Estimates for ideal, clean interfaces

[ML-estimated r2SCAN+rVV10] film of Pt (111) on La₂SiO₅ (−101) (X1 oxyorthosilicate structure) (remark: this method failed a lab check: a work of adhesion's change between two substrates): interfacial cleavage energy = 1.17 J m⁻²
[ML-estimated r2SCAN+rVV10] Pm-3m MgAg (100)/C2/m In₂Si₂O₇ (010) (remark: this method failed a lab check: work of separation): work of separation (WoS) = 2.45 J m⁻²
[ML-estimated r2SCAN+rVV10] P-6m2 WC (11-20)/R-3m Sr₃V₂O₈ (0001) (remark: this method failed a lab check: work of separation): work of separation (WoS) = 1.94 J m⁻²
[ML-estimated r2SCAN+rVV10] Cmcm LaRh (001)/Pm-3m CoGa (111): work of separation (WoS) = 3.2 J m⁻²
[ML-estimated r2SCAN+rVV10] Ga(010) on Si3N4(10−10) (β-silicon nitride structure) (remark: this method failed its lab check): interfacial cleavage energy = 1.78 J m⁻²
[ML-estimated r2SCAN+rVV10] Pm-3m VIr₃ (100)/P4/mmm TiAlN₂ (001) [rock salt (100)]: work of separation (WoS) = 3.7 J m⁻²
[ML-estimated r2SCAN+rVV10] P4/mmm PdHg (101)/R-3m YOF (0001) (remark: this method failed a lab check: work of separation): work of separation (WoS) = 0.36 J m⁻²
[ML-estimated r2SCAN+rVV10] film of Ta (110) on TaB (111) (CrB structure) (remark: this method has passed no lab check, and failed one on pairs that react): interfacial cleavage energy = 5.17 J m⁻²
[ML-estimated r2SCAN+rVV10] Pbam Bi2Al4O9(010) on Pnma SrTa2O6(100): work of separation (WoS) = 0.94 J m⁻²
[ML-estimated r2SCAN+rVV10] Pm-3m ZrRu (110)/Cmcm LaRh (010): work of separation (WoS) = 2.28 J m⁻²
[ML-estimated r2SCAN+rVV10] Pm-3m TbZn (110)/Fd-3m TiW (110) [bcc (110)]: work of separation (WoS) = 3.21 J m⁻²
[ML-estimated r2SCAN+rVV10] P4/nmm LaCuOS (102)/P4₂/mnm ZnF₂ (100): work of separation (WoS) = 0.85 J m⁻²
[ML-estimated r2SCAN+rVV10] Fm-3m Au (110)/I-42d CuInSe₂ (101) (remark: this method failed a lab check: work of separation): work of separation (WoS) = 1.2 J m⁻²
[ML-estimated r2SCAN+rVV10] I4/mmm Gd₂BiO₂ (101)/P6₃/mmc Ti₂GaN (0001): work of separation (WoS) = 2.82 J m⁻²
[ML-estimated r2SCAN+rVV10] Cmcm NbB (001)/P4/mbm Nb₃B₂ (110): work of separation (WoS) = 5.74 J m⁻²
[ML-estimated r2SCAN+rVV10] I4mm BaSrTi2O6(110) [perovskite (100)] on Fm-3m Na2Se(111): work of separation (WoS) = 1.02 J m⁻²